Surrogate-model predictions

Q: What does ML-r²SCAN+rVV10 give for hexagonal MoC(112̄0) covered by hexagonal Nb₄AlC₃(0001)?
A: The work of separation is 4.7 J/m^2.

Task: estimate the ML-r²SCAN+rVV10 result for P213 CoSi(100) on R3m RbIO3(11-20) (remark: this method failed a lab check: work of separation).
Answer: work of separation 1.8 J/m^2

Q: What does ML-r²SCAN+rVV10 give for trigonal CuScS₂(112̄0) covered by MoSi2-type TaNi₂(001) (remark: this method failed a lab check: work of separation)?
A: The work of separation is 2.2 J/m^2.

Task: estimate the ML-r²SCAN+rVV10 result for Fm-3m Al(100) on Fd-3m PrMg2(111).
Answer: work of separation 2.1 J/m^2

Q: What does ML-r²SCAN+rVV10 give for cubic ZrO₂(110) covered by β-Ta₂N(0001) (remark: this method failed a lab check: work of separation)?
A: The work of separation is 2.6 J/m^2.

Task: estimate the ML-r²SCAN+rVV10 result for cubic C(100) covered by cubic InP(100).
Answer: work of separation 3.7 J/m^2

Q: What does ML-r²SCAN+rVV10 give for Fm-3m PbTe(110) on Fm-3m K2Se(111)?
A: The work of separation is 0.4 J/m^2.

Q: What does ML-r²SCAN+rVV10 give for bcc V(111) covered by cubic ScPt₃(111)?
A: The work of separation is 4.5 J/m^2.

Task: estimate the ML-r²SCAN+rVV10 result for Heusler Co₂FeGa(100) covered by tetragonal Sn(101).
Answer: work of separation 2.9 J/m^2

Q: What does ML-r²SCAN+rVV10 give for monoclinic PbTi₃O₇(100) covered by cubic Nb₃Ge(110) (remark: this method failed a lab check: work of separation)?
A: The work of separation is 2.2 J/m^2.

Task: estimate the ML-r²SCAN+rVV10 result for loellingite FeAs₂(001) covered by cubic KMnF₃(111).
Answer: work of separation 1 J/m^2

Q: What does ML-r²SCAN+rVV10 give for orthorhombic TlI(001) covered by wolframite InNbO₄(110)?
A: The work of separation is 0.6 J/m^2.

Task: estimate the ML-r²SCAN+rVV10 result for I4/mmm In(110) on I4/mmm NbPd3(101).
Answer: work of separation 3.1 J/m^2

Task: estimate the ML-r²SCAN+rVV10 result for α2-Ti₃Al(0001) covered by bcc Cr(100).
Answer: work of separation 3.2 J/m^2

Q: What does ML-r²SCAN+rVV10 give for CsCl-type LiTl(100) covered by orthorhombic ZrTe₅(010)?
A: The work of separation is 1.2 J/m^2.

Q: What does ML-r²SCAN+rVV10 give for fcc Pd(110) covered by hexagonal Ru(101̄0)?
A: The work of separation is 4.3 J/m^2.